Surrogate-model predictions

{"formula": "diamond cubic Si", "sg": "Fd-3m", "case": "selenium on the silicon site next to interstitial fluorine", "xc": "surrogate HSE06", "remark": "shallow levels aren't counted", "E(+1/0) − E_VBM [eV]": 1.11}
{"formula": "monoclinic ZrO2", "case": "Fe_Zr-Re_Zr complex", "xc": "ML-HSE06", "remark": "shallow levels aren't counted", "transition level above valence band (+4/+3) [eV]": 0.27}
{"formula": "beta-Ga2O3", "case": "Se on O's site next to Sn on Ga's site", "xc": "estimated HSE06", "remark": "shallow levels aren't counted", "+3/+1 level, VBM-referenced [eV]": 0.99}
{"formula": "4H-SiC", "case": "As_Si-Mg_Si pair", "xc": "estimated HSE06", "remark": "shallow levels aren't counted", "(0/-1) level measured from the valence band maximum [eV]": 0.8}